These calculated values have been blurred a little, so none is exact.

Evaluating the dopant energy at the interface relative to that in bulk GaAs for P in place of As at the interface of In0.25Ga0.75As on GaAs(001) (0.78×10¹⁴ per cm²) with approximate r2SCAN gives -0.03 eV.
The dopant energy at the interface relative to that in bulk In0.5Al0.5As that approximate HSE06 assigns to Sn substituting for Al or In at the In0.5Al0.5As/InP(001) interface (1.43 × 10¹⁴ atoms per square centimeter) is about -0.1 eV.
If you need the dopant energy at the interface relative to that in bulk Si0.75Ge0.25 for Si0.75Ge0.25 on (110) Si with Se substitution for either Ge or Si at the interface (0.6 × 10¹⁴ atoms per square centimeter) (remark: the alloy is an ordered stand-in), approximate r2SCAN gives 0.01 eV.
If you need the dopant energy at the interface relative to that in bulk Si0.25Ge0.75 for H as an interstitial at the interface of Ge on Si0.25Ge0.75(001) (1.59×10¹⁴ per cm²) (remark: the alloy is an ordered stand-in), approximate r2SCAN gives about 0.1 eV.
Evaluating the dopant energy at the interface relative to that in bulk GaSb for Sc replacing Ga at the interface between InAs and the GaSb(001) substrate (1.33 × 10¹⁴ atoms per square centimeter) with approximate HSE06 gives about -0.08 eV.
At the approximate r2SCAN level, the dopant energy at the interface relative to that in bulk In0.5Ga0.5P for F as an interstitial at the interface of In0.5Al0.5P on In0.5Ga0.5P(001) (0.78×10¹⁴ per cm²) is -0.6 eV.
Going by approximate r2SCAN, the interface segregation energy E_seg with respect to bulk Si for Na (interstitial) at the boundary between the Si0.5Ge0.5 layer and the underlying Si(001) (1.69 × 10¹⁴ atoms per square centimeter) (remark: the alloy is an ordered stand-in) should be about -0.23 eV.
Applied to Si0.75Ge0.25 on (001) Si with Te substitution for either Ge or Si at the interface (0.84 × 10¹⁴ atoms per square centimeter) (remark: the alloy is an ordered stand-in), approximate r2SCAN gives the dopant energy at the interface relative to that in bulk Si0.75Ge0.25 as about 0.15 eV.
Property: dopant energy at the interface relative to that in bulk InP; system: Cu as an interstitial at the interface of In0.5Al0.5As on InP(001) (1.43×10¹⁴ per cm²); approximate HSE06 value: about 0.03 eV.
